# Properties predicted by machine learning for materials that may not exist

ML-HSE06 run on LiCd12BTe13O47 in Cc, no. 9, substitutional Sr on the Li site (remark: further charges may be stable) finished: E(0/+) - E_VBM = 2.98 eV
ML-r²SCAN run on crystalline Ta3MoN4 gate on amorphous HfSiO4, interfacial oxygen 2 nm⁻² (remark: a learned potential made the glass; this method failed a lab check) finished: effective gate work function φm,eff = 5.57 eV
ML-HSE06 run on K2Zn4Ca2Hf4O15 in Imm2, no. 44 finished: optical permittivity ε_opt = 3.48
ML-r²SCAN run on Zr7CdAs8Se7 in R3c, no. 161 finished: hole effective mass = 0.77 m₀
ML-r²SCAN run on Pd6AuGa3 in P21/m, no. 11 finished: ΔHf = -0.51 eV atom⁻¹
ML-r²SCAN+rVV10 with HSE06 band edges run on zinc aluminum telluride (ZnAl2Te4) in I-4, no. 82, substitutional Li on the Zn site (remark: further charges may be stable) finished: E(−/0) - E_VBM = 0.16 eV
ML-r²SCAN run on amorphous Mo28Co53Ni19 (remark: a learned potential made the glass) finished: formation energy = 0.20 eV atom⁻¹
ML-r²SCAN run on AgCu3Sn2O6 in C2/m, no. 12, (40-1) face finished: VBM depth below vacuum = 5.14 eV
ML-r²SCAN run on Bi3Pt gate on amorphous HfSiO4 (remark: a learned potential made the glass) finished: work of separation W_sep without relaxation = 0.14 J/m^2
ML-r²SCAN+rVV10 with HSE06 band edges run on CuI(111)A [F-43m]/BaTiO3(100) [P4mm] heterointerface finished: valence band offset Ev(CuI) − Ev(BaTiO3) = 2.46 eV
ML-HSE06 run on BiInS3 in Pnma, no. 62 finished: estimated energy band gap = 2.19 eV
ML-r²SCAN+rVV10 run on amorphous In31Se69 (remark: a learned potential made the glass) finished: gravimetric density = 5.29 g/cm³
ML-r²SCAN run on V6MgRh in P-6m2, no. 187, (10-13) face finished: work function φ = 3.86 eV
ML-HSE06 run on Sc2InSbO6 in P21/c, no. 14, (10-1) face, from the bulk band edges finished: VBM depth below vacuum = 5.53 eV
ML-r²SCAN with HSE06's shift run on non-crystalline Si0.53Al0.25Zr0.22O0.768N0.738 (remark: a learned potential made the glass; this method failed a lab check) finished: estimated Tauc-plot optical bandgap = 3.77 eV
ML-r²SCAN and r²SCAN+rVV10 run on NaDyO2 in R-3m, no. 166 finished: optical permittivity ε_opt = 3.39
ML-r²SCAN run on AgScO2 in P63/mmc, no. 194, (10-10) face, from the bulk band edges finished: VBM depth below vacuum = 5.74 eV
ML-r²SCAN with HSE06 band edges run on lanthanum selenite (La2(SeO3)3) in Pnma, no. 62, substitutional Cl on the O site (remark: further charges may be stable) finished: E(−/0) - E_VBM = 2.63 eV
ML-r²SCAN+U run on Sr2La2MgMnO8 in C2/m, no. 12 finished: hole effective mass = 2.65 m₀
an ML model of a dielectric-dependent hybrid + SOC run on KSb0.5Nb0.5O3/CaGe0.5Zr0.5O3 heterojunction, (001) orientation, at the in-plane lattice constant of LaAl0.25Sc0.75O3 (remark: this method failed a lab check) finished: conduction band offset Ec(CaZr0.5Ge0.5O3) − Ec(KNb0.5Sb0.5O3) = 1.89 eV
an ML model of a dielectric-dependent hybrid + SOC run on β-Ga2O3/β-Al0.25La0.5Ga1.25O3 heterojunction, (−201) orientation, at the in-plane lattice constant of β-Al0.25Ga1.75O3 (remark: this method failed a lab check) finished: conduction band offset Ec(β-Al0.25La0.5Ga1.25O3) − Ec(β-Ga2O3) = 0.62 eV
ML-r²SCAN+rVV10 run on Ba2GaAlTe5 in Cmc21, no. 36 finished: ΔHf = -1.18 eV atom⁻¹
ML-r²SCAN run on Sr23HgGe8O40 in P2 finished: optical dielectric constant calculated with r2SCAN = 3.40
ML-r²SCAN with HSE06 band edges run on strontium dialuminate (SrAl4O7) in C2/c, no. 15, substitutional Tm on the Sr site, under the most favorable growth conditions for the defect (remark: further charges may be stable) finished: midgap formation energy = -0.13 eV
ML-r²SCAN run on Zr2VNi4As4 in R-3 finished: bulk elastic modulus = 148 GPa
ML-r²SCAN run on Nb2VRh5 in Pbam, no. 55 finished: estimated energy band gap = 0.00 eV
ML-HSE06 run on RbTlH2S in Pm, no. 6 finished: optical permittivity ε_opt = 4.13
ML-r²SCAN run on PtZn13 in C2/m, no. 12, neutral Pt monovacancy, Pt-rich chemical potentials finished: formation enthalpy = 2.43 eV
ML-r²SCAN run on Pd6AuSb2 in C2/m, no. 12, (20-1) face finished: work function φ = 4.74 eV
ML-HSE06 run on LiAg3Sc4S8 in R-3m, no. 166, (10-11) face, from the bulk band edges finished: VBM depth below vacuum = 5.81 eV
ML-RPBE run on ZrCuSi in P4/nmm, no. 129, (101) face finished: E_ads of NH2 (RPBE) = -1.05 eV
ML-r²SCAN run on PdTcF6 in P2, no. 3 finished: hole effective mass = 10.4 m₀